Estimated by a model fitted to DFT

Q: What does ML-HSE06 give for a vacant Mg site beside substitutional C on the O sublattice in MgO (space group Fm-3m)?
A: The pair binding energy at total charge +1 is 4.67 eV.

Task: estimate the surrogate HSE06 result for interstitial K next to interstitial Na in CuAu-I ordered InGaAs2 (space group P-4m2) (an ordered alloy).
Answer: complex binding energy, K_i(+1) + Na_i(+1) → K_i–Na_i(+2) -0.23 eV

Q: What does estimated HSE06 give for Ge at a Zr site next to Y on the Zr site in HfZrO4 (space group Pc) (an ordered alloy) (remark: shallow levels aren't counted)?
A: The energy of the +1/0 transition above the valence band top is 0.58 eV.

Task: estimate the surrogate HSE06 result for a complex of substitutional hafnium on the aluminum sublattice and a chlorine interstitial in α-Al2O3 (space group R-3c) (remark: shallow levels aren't counted).
Answer: energy of the +1/0 transition above the valence band top 3.72 eV

Task: estimate the estimated HSE06 result for Cl on C's site next to Mo on C's site in diamond (C).
Answer: E_B (neutral) 3.91 eV

Q: What does ML-HSE06 give for the Na_Cu-W_Cu complex in cuprite Cu2O?
A: The binding energy when E_F lies at the valence band's top is 0.19 eV.

Q: What does ML-estimated HSE06 give for a nearest-neighbor pair of an oxygen atom at an interstitial site and lanthanum at a zirconium site in monoclinic ZrO2?
A: The charge-neutral pair binding energy is 1.01 eV.

Q: What does ML-HSE06 give for N_int(-3) in monoclinic HfO2?
A: The migration energy is 2.27 eV.

Task: estimate the ML-HSE06 result for a complex of In at a Si site and an O atom at an interstitial site in β-Si3N4.
Answer: Fermi-level-dependent binding energy at the valence band's top 0.77 eV

Task: estimate the surrogate HSE06 hybrid DFT result for a defect pair of a Ge atom occupying an Al lattice site and a vanadium interstitial in wurtzite aluminum nitride (space group P63mc) (remark: shallow levels aren't counted).
Answer: (+/2+) defect level above the top of the valence band 3.38 eV

Q: What does surrogate HSE06 give for the C_Ga-C_i pair in hexagonal GaN?
A: The binding energy, neutral complex from neutral partners is 3.64 eV.

Q: What does ML-predicted HSE06 give for the Ca_Sn-Ta_Sn pair in rutile SnO2 (space group P42/mnm) (remark: shallow levels aren't counted)?
A: The transition level above valence band (0/-1) is 0.85 eV.

Q: What does estimated HSE06 give for the -1 state of diffusing Co interstitials in SiC (space group P63mc) (4H)?
A: The long-range migration barrier is 1.42 eV.

Q: What does ML-estimated r2SCAN give for Si_int^+2 in germanium?
A: The migration energy is 1.07 eV.

Q: What does ML-predicted HSE06 give for the first-neighbour pair formed by Nb occupying one Zr site and Sr occupying one Zr site in zircon, ZrSiO4?
A: The Fermi-level-dependent binding energy at mid-gap is 0.77 eV.

Task: estimate the ML-predicted HSE06 result for the first-neighbour pair formed by the C_La substitutional defect and a single C atom replacing La in hexagonal La2O3.
Answer: binding energy for all-neutral constituents 3.64 eV

Task: estimate the ML-predicted HSE06 result for a nearest-neighbor pair of an extra, interstitial Fe atom and a Cr_i interstitial in α-quartz SiO2.
Answer: binding energy, neutral complex from neutral partners 0.77 eV

Q: What does ML-predicted HSE06 give for interstitial Cl next to interstitial Co in diamond cubic Si (space group Fd-3m)?
A: The binding energy of the complex formed via Cl_i(0) + Co_i(+1) → Cl_i–Co_i(+1) is 0.5 eV.

Q: What does estimated HSE06 give for Si occupying one N site paired with one Cu atom in an interstitial position at nearest-neighbour distance in sinoite (Si2N2O) (remark: shallow levels aren't counted)?
A: The transition level above valence band (+2/+1) is 0.64 eV.

Task: estimate the ML-predicted HSE06 result for the Cr interstitial immediately neighbouring a single Al atom replacing Ca in α-CaF2.
Answer: association energy for Al_Ca(+1) + Cr_i(+1) → Al_Ca–Cr_i(+2) 0.18 eV

Q: What does surrogate HSE06 give for Li on Sc's site next to interstitial H in cubic Sc2O3 (space group Ia-3)?
A: The binding energy (attraction positive) for Li_Sc(0) + H_i(+1) → Li_Sc–H_i(+1) is 0.71 eV.

Q: What does ML-predicted HSE06 give for a complex of a single C atom replacing P and W at a site normally held by Ga at nearest-neighbour separation in zinc-blende GaP (space group F-43m)?
A: The binding energy of the pair in charge state 0 is 0.62 eV.

Q: What does ML-HSE06 give for a nearest-neighbor pair of a N_i interstitial and an extra, interstitial copper atom in romarchite (SnO) (remark: shallow levels aren't counted)?
A: The transition level above valence band (+2/0) is 0.02 eV.

Q: What does surrogate HSE06 give for the Na_Mo-Si_Mo complex in bulk 2H-MoS2 (remark: shallow levels aren't counted)?
A: The energy of the -1/-2 transition above the valence band top is 0.65 eV.

Q: What does ML-r2SCAN give for Nb substituting Y and migrating via a Y vacancy carrying total charge -1 in YOF (space group R-3m) (rhombohedral)?
A: The hopping barrier for long-range diffusion is 3.49 eV.

Task: estimate the ML-HSE06 result for the nearest-neighbour pair of the V_Zn defect and a single Ge atom replacing Zn in zinc-blende ZnS (remark: shallow levels aren't counted).
Answer: thermodynamic +2/0 level above the valence band 0.25 eV

Q: What does surrogate HSE06 give for the nearest-neighbour configuration of an empty Ga lattice site and substitutional Re on the In site in InGaZnO4 (space group P2/m) (an ordered alloy) (remark: shallow levels aren't counted)?
A: The +3/+1 level, VBM-referenced is 0.43 eV.

Task: estimate the ML-estimated r2SCAN result for Ge_int with charge +2 in cubic BN.
Answer: energy barrier for diffusion (excluding formation) 2.73 eV

Q: What does ML-estimated HSE06 give for the first-neighbour pair formed by B substituting for Si and F substituting for Ge in zinc-blende SiGe (space group F-43m) (an ordered alloy)?
A: The stabilization energy of the pair in B_Si(-1) + F_Ge(+2) → B_Si–F_Ge(+1) is 1.15 eV.

Task: estimate the ML-predicted HSE06 result for the Cr_i defect directly beside the La-on-In substitution in zinc-blende InP (remark: shallow levels aren't counted).
Answer: +2/+1 level relative to the VBM 0.46 eV

Task: estimate the estimated HSE06 result for Ga on As's site next to Ta on Ga's site in zinc-blende GaAs.
Answer: binding energy of the complex formed via Ga_As(-1) + Ta_Ga(+1) → Ga_As–Ta_Ga(0) 1.66 eV

Task: estimate the surrogate HSE06 result for substitutional N on the O sublattice paired with an Y atom occupying a Ga site in monoclinic Ga2O3 (remark: shallow levels aren't counted).
Answer: 0/-1 level, VBM-referenced 2.39 eV